Machine-learning estimates for known or invented materials (not first-principles results).

ML-r²SCAN+rVV10 run on amorphous 55B2O3-25.2Al2O3-19.8SnO2 (mol%) (remark: a learned potential made the glass) finished: Young's modulus = 65 GPa